The room-temperature ML-estimated second-order elastic constant C44 in Ag3Mn2Ho3Sr2Ge5 is 43.2 GPa.